Estimated by a model fitted to DFT

formula & symmetry & system & theory & remark & result \\
\hline
zinc-blende GaSb & F-43m & Li on Ga's site next to a vacancy of Ga & ML-predicted HSE06 & shallow levels aren't counted & ε(-/2-) − E_v 0.16 eV \\
cubic scandium(III) oxide & - & V_Sc–Cl_O pair & ML-HSE06 & shallow levels aren't counted & ε(0/2-) − E_v 1.85 eV \\
α-aluminium oxide & - & W_Al–Sr_Al pair & ML-predicted HSE06 & - & binding energy E_b (isolated defects minus complex) for Sr_Al^{-} + W_Al^{2+} → (Sr_Al-W_Al)^{+} 1.08 eV \\
anatase TiO2 & I41/amd & In on Ti's site next to Zn on Ti's site & estimated HSE06 & - & binding energy E_b (isolated defects minus complex) for Fermi energy at the conduction band edge -0.16 eV \\
β-carborundum & - & Ni_i–In_Si pair & ML-predicted HSE06 & - & binding energy E_b (isolated defects minus complex) for Fermi energy at the valence band edge 0.88 eV \\
zinc blende ZnS & F-43m, cubic & Co diffusing interstitially, singly positive & ML-estimated r2SCAN & - & migration barrier 0.6 eV \\
2H-MoS2 & P63/mmc & Lu on Mo's site next to interstitial N & ML-predicted HSE06 & shallow levels aren't counted & ε(0/-) − E_v 1.12 eV \\
GaP & F-43m & Mo migration by the interstitial mechanism, zinc-blende, charge +4 & ML-HSE06 & - & migration barrier 1.97 eV \\
polar orthorhombic hafnium dioxide & Pca2_1, orthorhombic & N_O–In_Hf pair & estimated HSE06 & - & binding energy E_b (isolated defects minus complex) for In_Hf^{-} + N_O^{4+} → (In_Hf-N_O)^{3+} 1.39 eV \\
hafnium zirconate & Pc, monoclinic & K_i–La_Zr pair, an ordered alloy & ML-predicted HSE06 & - & binding energy E_b (isolated defects minus complex) for La_Zr^{-} + K_i^{+} → (La_Zr-K_i)^{0} 0.29 eV \\
hexagonal lanthanum(III) oxide & - & O_i–Na_La pair & surrogate HSE06 & shallow levels aren't counted & ε(2-/4-) − E_v 2.52 eV \\
germanium & - & C_i–Sn_Ge pair & ML-estimated HSE06 & - & binding energy E_b (isolated defects minus complex) for Fermi energy at the conduction band edge 0.16 eV \\
wurtzite GaN & P63mc & interstitial Li next to interstitial Li & estimated HSE06 & - & binding energy E_b (isolated defects minus complex) for Fermi energy at mid-gap -0.29 eV \\
gallium monoarsenide & - & Ta_Ga–Si_As pair & ML-predicted HSE06 & shallow levels aren't counted & ε(+/0) − E_v 1 eV \\
magnesium monoxide & - & Ni_Mg–K_Mg pair & ML-estimated HSE06 & shallow levels aren't counted & ε(2+/+) − E_v 0.2 eV \\
zinc blende SiGe & - & Ni_i–B_Si pair, an ordered alloy & ML-estimated HSE06 & shallow levels aren't counted & E_c − ε(+/0) 1.07 eV \\
hafnon (hafnium(IV) silicate) & - & V_Si–Be_Si pair & ML-predicted HSE06 & shallow levels aren't counted & ε(2-/3-) − E_v 2.93 eV \\
indium gallium zinc oxide & P2/m, monoclinic & W_In–Hf_Ga pair, an ordered alloy & estimated HSE06 & - & binding energy E_b (isolated defects minus complex) for Hf_Ga^{+} + W_In^{2+} → (Hf_Ga-W_In)^{3+} -0.4 eV \\
aluminium nitride & - & Mn_Al–C_Al pair & ML-estimated HSE06 & - & binding energy E_b (isolated defects minus complex) for C_Al^{0} + Mn_Al^{-} → (C_Al-Mn_Al)^{-} 0.73 eV \\
elemental silicon & - & complex formed by interstitial vanadium and a S substitutional & ML-HSE06 & shallow levels aren't counted & E_c − ε(+/0) 0.22 eV \\
c-indium sesquioxide & - & Sn_In–As_O pair & surrogate HSE06 & - & binding energy E_b (isolated defects minus complex) for As_O^{+} + Sn_In^{+} → (As_O-Sn_In)^{2+} -0.15 eV \\
2H-tungsten(IV) selenide & - & Nb_W–Na_W pair & ML-estimated HSE06 & - & binding energy E_b (isolated defects minus complex) for Na_W^{2-} + Nb_W^{-} → (Na_W-Nb_W)^{3-} -0.58 eV \\
wurtzite beryllium monoxide & P6_3mc, hexagonal & Zn_Be–S_O pair & ML-estimated HSE06 & - & binding energy E_b (isolated defects minus complex) for S_O^{+} + Zn_Be^{+} → (S_O-Zn_Be)^{2+} 0.7 eV \\
beta-gallia & C2/m, monoclinic & P_O–C_O pair & surrogate HSE06 & - & binding energy E_b (isolated defects minus complex) for neutral pair from neutral constituents 1.79 eV \\
cubic diamond (carbon) & - & Be_i–F_C pair & ML-predicted HSE06 & - & binding energy E_b (isolated defects minus complex) for F_C^{2-} + Be_i^{0} → (F_C-Be_i)^{2-} 4.84 eV \\
monoclinic ZrO2 & P21/c & Ag on Zr's site next to Re on Zr's site & surrogate HSE06 & - & binding energy E_b (isolated defects minus complex) for Ag_Zr^{3-} + Re_Zr^{0} → (Ag_Zr-Re_Zr)^{3-} 0.24 eV \\
α-calcium difluoride & - & O_F–N_F pair & ML-estimated HSE06 & shallow levels aren't counted & ε(2-/3-) − E_v 6.06 eV \\
zinc monoxide & - & Ti diffusing interstitially, net charge +4 & estimated r2SCAN & - & migration barrier 1.47 eV \\
indium monophosphide & - & O_P–Hf_In pair & surrogate HSE06 & - & binding energy E_b (isolated defects minus complex) for Hf_In^{+} + O_P^{0} → (Hf_In-O_P)^{+} 0.26 eV \\
h-boron nitride & P6_3/mmc, hexagonal & Be_B–As_B pair & ML-HSE06 & shallow levels aren't counted & ε(0/-) − E_v 3.54 eV \\
antiferrodistortive strontium titanium oxide & - & C_Sr–Be_Sr pair & estimated HSE06 & - & binding energy E_b (isolated defects minus complex) for neutral pair from neutral constituents 0.5 eV \\
2H-WS2 & P63/mmc & Hf on W's site next to Se on S's site & surrogate HSE06 & - & binding energy E_b (isolated defects minus complex) for Hf_W^{-} + Se_S^{0} → (Hf_W-Se_S)^{-} 0.04 eV \\